ML-RPBE predicts that the (101) surface of PdAg (P4/mmm) has a DFT-RPBE adsorption energy E_ads of C of 3.0 eV. ML-RPBE predicts that the (110) surface of ScHf3Ni4Si4 (P-43m) has a *OH adsorption energy ΔE from RPBE of -1.9 eV. ML-DFT (r2SCAN) gives Al6 Ge2 Mn7(110) (No. 227) a r2SCAN-calculated fluorine adsorption energy ΔE_F of -1.8 eV. ML-DFT (r2SCAN) gives O15 Sn8(10-4) (No. 2) a CO adsorption energy (r2SCAN) of -0.8 eV. an ML model of the study of adsorption in HSE06+D4 (starting from r2SCAN's structures) gives the (112) surface of La2Ni4SnGe3 (P-4m2) an O* adsorption energy ΔE_ads (hybrid DFT, HSE06+D4) of -0.9 eV. ML-DFT (r2SCAN) gives the (110) surface of CuZnSb (F-43m) a r2SCAN-calculated hydrogen adsorption energy ΔE_H of 0.0 eV. ML-RPBE gives Cu7 S5 Sb2 W1(130) (No. 20) a DFT-RPBE adsorption energy E_ads of C of 3.3 eV. ML-RPBE gives In4 Y3(010) (No. 63) a DFT-RPBE adsorption energy E_ads of O of -1.8 eV. an ML model of the study of adsorption in HSE06+D4 (starting from r2SCAN's structures) predicts that Li1 Mg1 Te3 Y1(10-12) (No. 182) has a CO adsorption energy (HSE06+D4) of -0.7 eV. ML-RPBE gives the (011) surface of NiGa (Pnma) a DFT-RPBE adsorption energy E_ads of C of 3.4 eV. an ML model of the study of adsorption in HSE06+D4 (starting from r2SCAN's structures) gives Ag1 Ca1 Pd1(130) (No. 63) a C* adsorption energy ΔE_ads (hybrid DFT, HSE06+D4) of 3.9 eV. ML-DFT (r2SCAN) gives Ga2 Lu1 Mg4(331) (No. 65) a r2SCAN-calculated fluorine adsorption energy ΔE_F of -2.5 eV.